Estimates from a network trained on simulations (not first-principles results)

| Compound | Symmetry | Case | Method | Result |
|---|---|---|---|---|
| Os3Pt4 | P4/mmm | (001) surface | ML-RPBE | adsorption energy of OH by RPBE 0.77 eV |
| CoRhGa2 | Pmn21 | (101) surface | ML-DFT (r2SCAN) | adsorption energy of O by r2SCAN 0.14 eV |
| AsLaNi(21-30) surface | P63/mmc, no. 194 | - | an ML model of the study of adsorption in HSE06 (starting from r²SCAN's structures) | adsorption energy of HCOO by HSE06 -3.28 eV |
| Ac9In6N18Nb10Te12(102) surface | P4/mmm, no. 123 | - | an ML model of the study of adsorption in HSE06 (starting from r²SCAN's structures) | adsorption energy of Cl by HSE06 -2.21 eV |
| Zr4Fe7Si6 | Im-3m | (100) surface | ML-DFT (r2SCAN) | adsorption energy of H by r2SCAN -1.14 eV |
| Cu3Se(112) surface | Cmcm, no. 63 | - | an ML model of the study of adsorption in HSE06+D4 (starting from r²SCAN's structures) | adsorption energy of CH3 by HSE06+D4 0.95 eV |
| Cr5Ir6Rh(101) surface | Immm, no. 71 | - | ML-RPBE | adsorption energy of H by RPBE -0.56 eV |
| Sr2As | I4/mmm | (110) surface | ML-RPBE | adsorption energy of CO by RPBE -0.93 eV |
| MgNiAs | F-43m | (331) surface | ML-RPBE | adsorption energy of OH by RPBE -0.94 eV |
| Ba3Au4Ge2 | C2/m | (112) surface | ML-DFT (r2SCAN) | adsorption energy of OH by r2SCAN -1.45 eV |
| AlCNbTi2(001) surface | P4/mmm, no. 123 | - | ML-DFT (r2SCAN) | adsorption energy of H by r2SCAN -0.88 eV |
| RhPt4Cu3 | I4/mmm | (103) surface | ML-RPBE | adsorption energy of OH by RPBE 0.22 eV |